Rough figures, taken from calculations and perturbed at random.

[approximate DFT (r2SCAN)] The segregation energy at the deepest site for Mo in Pt at 700 K is -0.16 eV.
Q: What is the approximate DFT (r2SCAN) segregation energy at the deepest site for palladium containing dissolved lanthanum at 800 kelvin? A: -1.24 eV.
Within the approximate DFT (r2SCAN) approximation, the segregation energy at the deepest site for ruthenium containing dissolved rhodium at 900 kelvin takes the value -0.35 eV.
For aluminum containing dissolved gold at 750 kelvin, we find the approximate DFT (r2SCAN) segregation energy at the deepest site to be -0.61 eV.
Property: segregation energy at the deepest site; system: silver containing dissolved iodine at 850 kelvin; approximate DFT (r2SCAN) value: about -0.88 eV.
According to approximate DFT (r2SCAN), the segregation energy at the deepest site for aluminum containing dissolved vanadium at 850 kelvin equals about -0.2 eV.
Estimated segregation energy at the deepest site for tungsten containing dissolved strontium at 850 kelvin (approximate DFT (r2SCAN)): -3.67 eV.
In this work, the segregation energy at the deepest site for C in Ni at 650 K at the approximate DFT (r2SCAN) level is -1.17 eV.
With exchange and correlation described by approximate DFT (r2SCAN), the segregation energy at the deepest site for Pb in Ir at 750 K is -1.96 eV.
Property: segregation energy at the deepest site; system: iridium containing dissolved nickel at 850 kelvin; approximate DFT (r2SCAN) value: -0.13 eV.
Property: segregation energy at the deepest site; system: iridium containing dissolved phosphorus at 800 kelvin; approximate DFT (r2SCAN) value: -2.45 eV.
For a system consisting of P in Ti at 600 K, the approximate DFT (r2SCAN) segregation energy at the deepest site is about -1.32 eV.
The approximate DFT (r2SCAN) result for the segregation energy at the deepest site of P in Ag at 550 K is -0.80 eV.
Our approximate DFT (r2SCAN) estimate of the segregation energy at the deepest site for copper containing dissolved titanium at 900 kelvin is about -0.63 eV.
In this work, the segregation energy at the deepest site for Ti in Ir at 450 K at the approximate DFT (r2SCAN) level is about -0.40 eV.
The value we adopt for the approximate DFT (r2SCAN) segregation energy at the deepest site of gold containing dissolved silicon at 750 kelvin is about -0.86 eV.
